These notes report only estimates from a machine-learned model of what the named methods would give, not calculations or measurements. Some random noise has been added.

What does ML-estimated r2SCAN give for the segregation energy per dopant atom of an extra vanadium atom between lattice sites at the interface of TaB₂ on SiGe (110) (remark: an idealized interface)? -2.23 eV.
Note that the ML-estimated r2SCAN energy of segregation (dopant at the optimal interface site minus dopant in the semiconductor) for an interstitial Nb atom at the interface between amorphous Hf₀.₇Ga₀.₃O₁.₈₅ and SiGe₃ (001) (remark: an idealized interface; a learned potential made the glass) is -1.24 eV.
As for P occupying one Si site at the boundary between Si (110) and a film of PdSi (remark: an idealized interface), the segregation energy per dopant atom with ML-estimated r2SCAN comes out at -0.92 eV.
Note that the ML-estimated r2SCAN dopant segregation energy (best interface site relative to the semiconductor interior, negative if the interface is preferred) for the Ca₅Ge₃/SiGe (110) interface with the S_i defect (remark: an idealized interface) is about -3.1 eV.
In the case of an interface between RhSi (FeSi type) and Si (110) containing the Sb_Si substitutional defect (remark: an idealized interface), the segregation energy (best interface site versus semiconductor bulk, negative values favour pile-up) from ML-estimated r2SCAN is about -0.9 eV.
The ML-estimated r2SCAN number for the interface segregation energy (referenced to the dopant inside the semiconductor, negative if the best interface site attracts it) of a single Pt interstitial sitting between the TaCr₂ (relaxed from COD 1527318) film and the Ge (100) surface (remark: an idealized interface) is -2.2 eV.
If ML-estimated r2SCAN is used for one Mo atom in an interstitial position at the buried interface of Cd-covered Si (110) (remark: an idealized interface), the resulting segregation energy (energy change on moving the dopant from inside the semiconductor to its most stable interface site) is -1.22 eV.
The interfacial dopant segregation energy for one Mo atom in an interstitial position in the interfacial region of ZrGe/SiGe (110) (remark: an idealized interface), according to ML-estimated r2SCAN, is -1.9 eV.
The ML-estimated r2SCAN prediction for the interface segregation energy of an interface between Ni₅Ga₃ (relaxed from COD 1523251) and Si (100) containing the Ga_Si substitutional defect (remark: an idealized interface) is -0.6 eV.
Here the best-site segregation energy for the BeAu/Si (100) heterointerface hosting a single N interstitial (remark: an idealized interface) is given by ML-estimated r2SCAN as -1.76 eV.
Entry for an interface between Sc₅Pb₃ (relaxed from COD 2310215) and Ge (100) containing Si substituting for Ge (remark: an idealized interface): ML-estimated r2SCAN interfacial segregation energy = 0.10 eV.
Question: For the Ni₂Si (Co2Si type)/Ge (110) heterointerface hosting one Cl atom in an interstitial position (remark: an idealized interface), what is the best-site segregation energy in ML-estimated r2SCAN? Answer: -2.15 eV.
For YRh (relaxed from COD 2310893) on Si (100) with one N atom in place of a host Si atom at the interface (remark: an idealized interface), the segregation energy (energy change on moving the dopant from inside the semiconductor to its most stable interface site) at the ML-estimated r2SCAN level of theory is about -2.5 eV.
The table lists the ML-estimated r2SCAN interface segregation energy (referenced to the dopant inside the semiconductor, negative if the best interface site attracts it) for one P atom in place of a host Ge atom located at the Ge (100)/Y₃Si₅ boundary (remark: an idealized interface) as -1.8 eV.
At the ML-estimated r2SCAN level, the energy of segregation (dopant at the optimal interface site minus dopant in the semiconductor) for one Hf atom in an interstitial position at the interface of SiGe (100) with an overlayer of Rh (remark: an idealized interface) is -4.3 eV.
For one Mo atom in an interstitial position located at the Ge (110)/Ti boundary (remark: an idealized interface), we find the ML-estimated r2SCAN best-site segregation energy to be about -2.8 eV.
The ML-estimated r2SCAN interfacial segregation energy for the Hf₄CuSi₄/Si (110) heterointerface hosting B substituting for Si (remark: an idealized interface) is -0.9 eV.
